# Estimates from a network trained on simulations for materials that may not exist (not first-principles results)

Calculations on V_Ti migration in titanium [No. 229] (path: the easiest) with ML-r²SCAN on a learned potential's paths yield a migration barrier of 0.32 eV.
With ML-r²SCAN+U on a learned potential's paths, we obtain for Pb migration by the interstitial mechanism in PbMn4O8 [C2/m] (charge: 2, path: the easiest) a migration barrier of 0.70 eV.
With ML-HSE06 on a learned potential's paths, we obtain for Cu hopping between interstitial positions in Cu3AlGeS5 [No. 4] (ion charge: 2, path: the easiest) a migration barrier of 0.15 eV.
With ML-r²SCAN on a learned potential's paths, we obtain for Mg migration by the vacancy mechanism in MgCd2O3 [Cmcm] (charge: 3, path: the easiest) a migration barrier of 1.72 eV.